These calculated values have been blurred a little, so none is exact

Compound, Space group, System, Functional, Remark, Result
wurtzite GaN, -, substitutional Li on the Ga site next to a single C atom replacing N, approximate HSE06, C_N–Li_Ga can rearrange into a lower defect, complex binding energy for total charge +1 2.82 eV
HfZrO4, Pc, "Ga at a site normally held by Hf immediately neighbouring the Sr_Hf substitutional defect, an ordered alloy", approximate HSE06, the host may rearrange around Ga_Hf–Sr_Hf(0), E_B (neutral) 1.29 eV
4H-SiC, -, arsenic on the silicon site paired with interstitial nitrogen, approximate HSE06, N_i can rearrange into a lower defect, binding energy (positive if they attract) (Fermi level at the valence band's top) -0.41 eV
wurtzite AlN, -, Hf atom occupying an Al site next to a vacancy on the N site, approximate HSE06, -, binding energy (positive if they attract) (Fermi level at mid-gap) -0.95 eV
monoclinic HfO2, -, Sr replacing a Hf atom beside a Sr atom occupying a Hf site, approximate HSE06, the host may rearrange around Sr_Hf–Sr_Hf(0); the host may rearrange around Sr_Hf(0), neutral complex dissociation energy 1.63 eV
zinc-blende InP, -, S_P-H_i complex, approximate HSE06, -, association energy for S_P(+1) + H_i(-1) → S_P–H_i(0) 1.03 eV
C, Fd-3m, "Sn_C substitution paired with an extra, interstitial C atom", approximate HSE06, Sn_C–C_i(0) may not be converged, binding energy of the neutral pair 2.21 eV
wurtzite ZnO, P63mc, complex of substitutional sodium on the zinc sublattice and an oxygen vacancy, approximate HSE06, a level of Na_Zn may be missing, binding energy (positive if they attract) (between neutral defects) 2.15 eV
silicon, -, substitutional B on the Si sublattice next to Ge at a Si site, approximate HSE06, -, defect-pair binding energy for B_Si(-1) + Ge_Si(0) → B_Si–Ge_Si(-1) 0.15 eV
CuAu-I ordered InGaAs2, -, "nearest-neighbor pair of tin on the indium site and beryllium replacing a gallium atom, an ordered alloy", approximate HSE06, Be_Ga–Sn_In(0) can rearrange into a lower defect, binding energy at E_F = the valence band's top 0.46 eV
diamond-cubic Ge, Fd-3m, B on Ge's site next to B on Ge's site, approximate HSE06, -, complex binding energy with E_F at the conduction band's bottom -0.9 eV
bixbyite In2O3, -, C_O-F_i pair, approximate HSE06, C_O–F_i(+2) can rearrange into a lower defect; F_i can rearrange into a lower defect, "binding energy, neutral complex from neutral partners 2.4 eV"
zinc-blende GaAs, F-43m, 1NN complex of one Cu atom in place of a host Ga atom with Be on the Ga sublattice, approximate HSE06, -, binding energy of the neutral pair -0.45 eV
β-Ga2O3, -, Fe_Ga-H_i pair, approximate HSE06, -, energy gain upon Fe_Ga(0) + H_i(+1) → Fe_Ga–H_i(+1) 0.05 eV
alpha-quartz GeO2, P3121, complex of one N atom in place of a host O atom and Hf at a site normally held by Ge at nearest-neighbour separation, approximate HSE06, -, fixed-charge binding energy for Hf_Ge(0) + N_O(-1) → Hf_Ge–N_O(-1) -1.1 eV
tetragonal SrTiO3, -, one F atom in place of a host O atom adjacent to a vacant Ti site, approximate HSE06, "sensitive to the host's soft mode; the perfect host can distort, which the reference lacks; the host may rearrange around F_O–v_Ti(+1); F_O–v_Ti can rearrange into a lower defect; the host may rearrange around v_Ti(0); v_Ti can rearrange into a lower defect", complex binding energy for total charge +1 0.72 eV
"crystalline InGaZnO4, with Ga and Zn ordered in rows", -, Zn substituting for Ga paired with Hf substituting for In at nearest-neighbour distance, approximate HSE06, -, charge-conserving binding energy for Hf_In(+1) + Zn_Ga(0) → Hf_In–Zn_Ga(+1) -0.34 eV
"hafnon, HfSiO4", -, Al_Si substitutional defect with Y substituting for Hf as its nearest neighbour, approximate HSE06, -, "complex binding energy, Al_Si(-1) + Y_Hf(-1) → Al_Si–Y_Hf(-2) 0.01 eV"
α-quartz SiO2, -, Ge atom occupying a Si site next to substitutional N on the O sublattice, approximate HSE06, -, E_B (neutral) 0.65 eV
periclase (MgO), -, Sc on Mg's site next to a vacancy of Mg, approximate HSE06, -, pair binding energy (Sc_Mg(+1) + v_Mg(+1) → Sc_Mg–v_Mg(+2)) -0.19 eV
C-type Sc2O3, -, F in place of one O atom next to a vacancy on the O site, approximate HSE06, -, fixed-charge binding energy (q = +3) -0.42 eV